Rough figures, taken from calculations and perturbed at random

Task: estimate the approximate r2SCAN meta-GGA result for vacancy-mediated In diffusion on the Ti sublattice in anatase TiO2 (-5 charge state) (remark: The guest and the vacancy have formal charges of one sign, so they may repel, and be kept together only by the definition).
Answer: migration barrier (along [0 1 0]) 1.84 eV

Q: What does approximate r2SCAN meta-GGA give for B migration by the vacancy mechanism in SiC in F-43m (3C, on Si's site, paired with a vacancy of Si, charge 0, unpaired electrons: 1)?
A: The migration barrier (in all three dimensions) is 6.96 eV.

Task: estimate the approximate HSE06 hybrid DFT result for diffusion of interstitial La in ordered zinc blende SiGe (+3 charge state) (remark: In r2SCAN, at the highest saddle, a mostly empty level lies below the host's valence edge, so the defect may not quite hold this charge there; At the highest saddle the closed shell isn't the lowest electronic state).
Answer: migration barrier (in all three dimensions) 1.31 eV

Task: estimate the approximate r2SCAN meta-GGA result for Si migration by the interstitial mechanism in GaN in P63mc (wurtzite, charge +4) (remark: In r2SCAN another form that isn't compact lies up to 0.1 eV below the one that the barrier counts from).
Answer: migration barrier (within the (0 0 1) plane) 2.17 eV